Output of a DFT surrogate for materials that may not exist:

Task: estimate the ML-r²SCAN result for a-Fe₀.₅₇B₀.₃₁Ge₀.₁₂ (remark: a learned potential made the glass).
Answer: formation energy 0.04 eV/atom

Q: What does ML-r²SCAN+rVV10 give for a-Si₀.₃₇Mg₀.₃₅Al₀.₂₈Ox (remark: a learned potential made the glass)?
A: The formation energy is -3.05 eV/atom.

Q: What does ML-r²SCAN+rVV10 give for a-H₀.₄₉Si₀.₂₁N₀.₁₈S₀.₁₂ (density 2.318 g/cm³) (remark: a learned potential made the glass)?
A: The formation energy is -0.48 eV/atom.

Task: estimate the ML-r²SCAN+rVV10 result for a-S₀.₄₆Si₀.₃₇Ge₀.₁₂Te₀.₀₅ (remark: a learned potential made the glass).
Answer: formation energy -0.33 eV/atom

Q: What does ML-r²SCAN+rVV10 give for amorphous Si72C22H6 at 2.205 g/cm³ (remark: a learned potential made the glass)?
A: The formation energy is 0.29 eV/atom.

Q: What does ML-r²SCAN+rVV10 give for a-BNH (atomic ratio B:N:H = 46:7:47, density 1.470 g/cm³) (remark: a learned potential made the glass)?
A: The formation energy is -0.16 eV/atom.

Q: What does ML-r²SCAN+rVV10 give for a-Sn₀.₄₈Al₀.₂₃In₀.₁₉Zn₀.₁Ox (remark: a learned potential made the glass)?
A: The formation energy is -2.05 eV/atom.

Task: estimate the ML-r²SCAN+rVV10 result for a-Ge₀.₄₆Ga₀.₃₃Hf₀.₂₁Ox (remark: a learned potential made the glass).
Answer: formation energy -2.22 eV/atom

Q: What does ML-r²SCAN give for amorphous Zr₀.₃₉Si₀.₃₉Ta₀.₂₂ alloy (remark: a learned potential made the glass)?
A: The formation energy is -0.51 eV/atom.

Task: estimate the ML-r²SCAN+rVV10 result for amorphous silicon boron oxynitride (Si₀.₇₈B₀.₂₂O₀.₈₈₇N₀.₆₆₉) (remark: a learned potential made the glass).
Answer: formation energy -1.97 eV/atom

Task: estimate the ML-r²SCAN+rVV10 result for amorphous boron lanthanum silicon oxynitride (B₀.₅La₀.₄₆Si₀.₀₄O₁.₀₅N₀.₃₁₄) (remark: a learned potential made the glass).
Answer: formation energy -2.77 eV/atom

Task: estimate the ML-r²SCAN+rVV10 result for a-S₀.₄₉Sb₀.₄Se₀.₁₁ (remark: a learned potential made the glass).
Answer: formation energy -0.20 eV/atom

Task: estimate the ML-r²SCAN+rVV10 result for a-Si₀.₄₈B₀.₃₂Ba₀.₁₃Ti₀.₀₇Ox (remark: a learned potential made the glass).
Answer: formation energy -2.92 eV/atom

Q: What does ML-r²SCAN+rVV10 give for a-Nb₀.₅₆Si₀.₄₄Ox (remark: a learned potential made the glass)?
A: The formation energy is -2.88 eV/atom.

Task: estimate the ML-r²SCAN+rVV10 result for a-Ge₀.₅₆Se₀.₂₃Te₀.₂₁ (remark: a learned potential made the glass).
Answer: formation energy 0.01 eV/atom

Task: estimate the ML-r²SCAN+rVV10 result for a-AlYOx (Al:Y = 72:28) (remark: a learned potential made the glass).
Answer: formation energy -3.42 eV/atom

Q: What does ML-r²SCAN+rVV10 give for amorphous aluminum silicon yttrium oxynitride (Al₀.₅₃Si₀.₂₈Y₀.₁₉O₀.₆₄N₀.₆₆₆) (remark: a learned potential made the glass)?
A: The formation energy is -2.27 eV/atom.

Task: estimate the ML-r²SCAN+rVV10 result for amorphous S88Sc12 oxynitride with 61% N (remark: a learned potential made the glass).
Answer: formation energy -0.98 eV/atom

Q: What does ML-r²SCAN+rVV10 give for amorphous Al83Si12C5 at 2.234 g/cm³ (remark: a learned potential made the glass)?
A: The formation energy is 0.20 eV/atom.

Q: What does ML-r²SCAN+rVV10 give for a-Te₀.₅₈K₀.₂₂In₀.₁Ag₀.₁ (remark: a learned potential made the glass)?
A: The formation energy is -0.37 eV/atom.

Q: What does ML-r²SCAN+rVV10 give for a-Ge₀.₄₄Te₀.₂₉As₀.₁₉Sb₀.₀₈ (remark: a learned potential made the glass)?
A: The formation energy is 0.10 eV/atom.

Task: estimate the ML-r²SCAN+rVV10 result for amorphous Se50Ba28Pb22 oxynitride with 36% N (remark: a learned potential made the glass).
Answer: formation energy -1.37 eV/atom

Q: What does ML-r²SCAN+rVV10 give for amorphous Ni91Ba9 oxynitride with 31% N (remark: a learned potential made the glass)?
A: The formation energy is -0.85 eV/atom.

Task: estimate the ML-r²SCAN+rVV10 result for amorphous Si74B16Al6Ba4 oxide (remark: a learned potential made the glass).
Answer: formation energy -2.94 eV/atom